Every entry in this file is a machine-learned estimate of what the listed functional would return, not a calculated or measured result. Some random noise has been added.

Property: film-substrate work of separation (including relaxation, with the impurity remaining on the surface where it is more stable); system: Al(001) in contact with C49-type TiSi2(001) across an interface containing 1.4e15 atoms/cm² of C (remark: this method has passed no lab check, and failed one on pairs that react); ML-estimated r2SCAN+rVV10 value: 1.20 J/m².
Applied to the first-neighbour pair formed by interstitial Ta and substitutional C on the O site in Ga2O3 (C2/m), ML-estimated HSE06 gives the binding energy (drop in energy from two distant neutral defects to one neutral pair) as 3.7 eV.
The ML-estimated HSE06 result for the pairing energy (isolated neutral defects minus neutral pair, positive if bound) of substitutional Se on the O site next to Fe at an interstitial site in Sc2O3 (Ia-3) is -0.22 eV.
Note on the Pt_i defect where NiSb (NiAs type) meets Si(001) (remark: an idealized interface): solute segregation energy (energy with the dopant at its preferred interface site less that with it in the semiconductor) with ML-estimated r2SCAN is -2.4 eV.
Our ML-estimated HSE06 estimate of the association energy (energy released on pairing, with all species neutral) for Au on the Si sublattice adjacent to Al at an interstitial site in SiGe, ordered as zinc blende (the real alloy is random) is 2.0 eV.
